Calculated results with some random noise added

When substitutional B on the Si site (B_Si) in beta-silicon nitride is calculated with approximate DFT-HSE06, the (0/−1) level's depth below the conduction band minimum is 5.09 eV.
When the vacancy-B pair (V_N–B_Al) in wurtzite aluminum nitride [P6₃mc] is calculated with approximate DFT-HSE06 (remark: B_Al–v_N can rearrange into a lower defect), the (+3/+2) level's depth below the conduction band minimum is 4.49 eV.
When the vacancy-Ge pair (V_Zr–Ge_Zr) in monoclinic zirconia is calculated with approximate DFT-HSE06 (remark: the host may rearrange around Ge_Zr–v_Zr(0); the host may rearrange around Ge_Zr–v_Zr(-2)), the (0/−2) level's depth below the conduction band minimum is 3.04 eV.
We ran approximate DFT-HSE06 on the Li-S pair (Liᵢ–S_O) in m-hafnium oxide (remark: a level of S_O–Li_i may be missing) and found that its (+3/+1) level's depth below the conduction band minimum is 4.06 eV.
When the H-vacancy pair (Hᵢ–V_Sn) in rutile tin dioxide is calculated with approximate DFT-HSE06 (remark: v_Sn–H_i can rearrange into a lower defect), the (−2/−3) level's depth below the conduction band minimum is 0.56 eV.
We ran approximate DFT-HSE06 on the P-Au pair (P_Si–Au_Si) in diamond cubic silicon (remark: at or just beyond a band edge in HSE06) and found that its (+2/+1) level's depth below the conduction band minimum is 1.28 eV.
We ran approximate DFT-HSE06 on the Cu-Al pair (Cuᵢ–Al_Si) in low quartz (silica) (remark: the host may rearrange around Al_Si–Cu_i(-2)) and found that its (0/−2) level's depth below the conduction band minimum is 0.64 eV.
We ran approximate DFT-HSE06 on H at an interstitial site (Hᵢ) in cubic gallium arsenide and found that its (+1/−1) level's depth below the conduction band minimum is 0.99 eV.
We ran approximate DFT-HSE06 on C on O's site in alpha-Al2O3 [R-3c] and found that its (+2/0) level's depth below the conduction band minimum is 5.61 eV.
When the La-Al pair (La_Hf–Al_Zr) in monoclinic HZO [Pc] (ordered alloy structure) is calculated with approximate DFT-HSE06 (remark: the host may rearrange around Al_Zr–La_Hf(0)), the (0/−2) level's depth below the conduction band minimum is 3.83 eV.
We ran approximate DFT-HSE06 on the C-B pair (C_N–B_Si) in sinoite (disilicon dinitride oxide) (remark: B_Si–C_N can rearrange into a lower defect) and found that its (0/−1) level's depth below the conduction band minimum is 5.09 eV.
We ran approximate DFT-HSE06 on P on Te's site next to a vacancy of Cd in zinc-blende CdTe [F-43m] (remark: the host may rearrange around P_Te–v_Cd(-1); P_Te–v_Cd can rearrange into a lower defect) and found that its (−1/−2) level's depth below the conduction band minimum is 0.56 eV.
When Cl on S's site next to a vacancy of W in 2H-WS2 [P63/mmc] is calculated with approximate DFT-HSE06 (remark: Cl_S–v_W(-3) may not be converged; at or just beyond a band edge in HSE06), the (−2/−3) level's depth below the conduction band minimum is -0.37 eV.
When the N-N pair (N_O–N_O) in hexagonal lanthanum oxide is calculated with approximate DFT-HSE06 (remark: a level of N_O–N_O may be missing), the (+3/+2) level's depth below the conduction band minimum is 2.66 eV.
We ran approximate DFT-HSE06 on the vacancy-Be pair (V_Al–Be_Al) in zinc-blende aluminum arsenide (remark: the host may rearrange around Be_Al–v_Al(0); Be_Al–v_Al can rearrange into a lower defect) and found that its (0/−2) level's depth below the conduction band minimum is 1.29 eV.
When the Te-S pair (Te_P–S_P) in zinc-blende gallium phosphide [F-43m] is calculated with approximate DFT-HSE06 (remark: the host may rearrange around S_P–Te_P(0)), the (+2/0) level's depth below the conduction band minimum is 1 eV.
When B on Ga's site next to Mn on Ga's site in wurtzite GaN [P63mc] is calculated with approximate DFT-HSE06, the (0/−1) level's depth below the conduction band minimum is 1.58 eV.
When the Sn-Sn pair (Sn_C–Sn_C) in diamond (carbon) is calculated with approximate DFT-HSE06 (remark: Sn_C–Sn_C(+2) may not be converged; Sn_C–Sn_C(+1) may not be converged), the (+2/+1) level's depth below the conduction band minimum is 3.96 eV.
We ran approximate DFT-HSE06 on the In-C pair (In_Ga–C_O) in beta-gallium oxide [C2/m] (remark: the host may rearrange around C_O–In_Ga(+2)) and found that its (+2/0) level's depth below the conduction band minimum is 2.02 eV.
When the vacancy-Al pair (V_O–Al_Zn) in monoclinic IGZO [P2/m] (ordered alloy structure) is calculated with approximate DFT-HSE06, the (+3/+1) level's depth below the conduction band minimum is 0.76 eV.